According to ML-r²SCAN, Hf4Zr4Zn3Rh (P4/mmm) has a spectral reflectance R(λ) at 550 nm of 56 %.
According to ML-r²SCAN, As₅LaTh₄ (P1, triclinic) has a cohesive energy E_c of 5.9 eV per atom.
At the ML-r2SCAN+rVV10 level, ruthenium aluminide (110) deposited on caesium chloride-type ruthenium monosilicide (110) (remark: this method failed a lab check) shows a wetting angle θ of 55 °.
At the ML-r²SCAN level, C₁₃Ta₁₅ (R3̄m, rhombohedral) shows a Young's modulus E of 502 GPa.